1. glassy Fe58Hf28B14: ML-r2SCAN (remark: a learned potential made the glass) ΔEf -0.05 eV atom⁻¹